Machine-learning estimates, not calculations

| formula | method | remark | result |
|---|---|---|---|
| film of Ir(110) on WP2(010) | ML-predicted r²SCAN+rVV10 | - | work of interfacial separation 3.71 J/m² |
| film of AgLaOS(102) on KCl(100) | ML-predicted r²SCAN+rVV10 | - | work of interfacial separation 0.39 J/m² |
| film of CoGa(110) on W2B(001) | ML-predicted r²SCAN+rVV10 | - | work of interfacial separation 4.64 J/m² |
| Pm-3m Ni3Ge(111) on C2/m In2Ge2O7(010) | ML-predicted r²SCAN+rVV10 | this method failed a lab check: work of separation | work of interfacial separation 1.51 J/m² |
| film of Ru5Si3(010) on Mg2NF(101) | ML-predicted r²SCAN+rVV10 | this method failed a lab check: work of separation | work of interfacial separation 1.39 J/m² |
| film of Au(110) on InP(100) | ML-predicted r²SCAN+rVV10 | this method failed a lab check: work of separation | work of interfacial separation 2.13 J/m² |
| Pm-3m Fe4N(100) on P6/mmm Li3N(10-10) | ML-predicted r²SCAN+rVV10 | this method failed a lab check: work of separation | work of interfacial separation 2.38 J/m² |
| Pm-3m NbRh3(110) on Pm-3m MgPd(110) | ML-predicted r²SCAN+rVV10 | - | work of interfacial separation 3.26 J/m² |
| film of TiRu(100) on Nb5Te4(100) | ML-predicted r²SCAN+rVV10 | - | work of interfacial separation 2.16 J/m² |
| film of ZrW2(110) on YPo(100) | ML-predicted r²SCAN+rVV10 | - | work of interfacial separation 2.45 J/m² |
| film of LiGa(100) on KNO3(11-20) | ML-predicted r²SCAN+rVV10 | this method failed a lab check: work of separation | work of interfacial separation 1 J/m² |
| P63/mmc NiSb(0001) on P63/mmc Hf3Al3C5(0001) | ML-predicted r²SCAN+rVV10 | - | work of interfacial separation 3.58 J/m² |
| film of VTc(100) on K(100) | ML-predicted r²SCAN+rVV10 | - | work of interfacial separation 0.93 J/m² |
| film of NiAs(10-11) on tetragonal ZrO2(001) | ML-predicted r²SCAN+rVV10 | this method failed a lab check: work of separation | work of interfacial separation 0.89 J/m² |
| film of PtSi(011) on AlTi4N3(0001) | ML-predicted r²SCAN+rVV10 | - | work of interfacial separation 4.14 J/m² |
| film of Mo3Si(111) on Zn(0001) | ML-predicted r²SCAN+rVV10 | - | work of interfacial separation 3.32 J/m² |
| film of CoGe2(110) on FeCo(110) | ML-predicted r²SCAN+rVV10 | - | work of interfacial separation 3.61 J/m² |
| film of Bi2MgO6(110) on Cu2SiSe3(010) | ML-predicted r²SCAN+rVV10 | - | work of interfacial separation 1.65 J/m² |
| calcium hexaboride-type LaB6(111) covered by Sr(111) | ML-predicted r²SCAN+rVV10 | this method has passed no lab check, and failed one on pairs that react | work of separation (WoS) 1.38 J/m² |
| film of AuSn(0001) on WSe2(0001) | ML-predicted r²SCAN+rVV10 | this method failed a lab check: work of separation | work of interfacial separation 0.49 J/m² |
| P63/mmc Cr2AlC(10-10) on P6/mmm TaB2(10-11) | ML-predicted r²SCAN+rVV10 | - | work of interfacial separation 2 J/m² |
| F-43m BN(110) on P212121 ZnO2H2(001) | ML-predicted r²SCAN+rVV10 | - | work of interfacial separation 1.34 J/m² |
| film of LaCrO3(100) on BiFeO3(11-20) | ML-predicted r²SCAN+rVV10 | - | work of interfacial separation 2.67 J/m² |
| film of RhF3(01-12) on hexagonal BN(0001) | ML-predicted r²SCAN+rVV10 | - | work of interfacial separation 0.4 J/m² |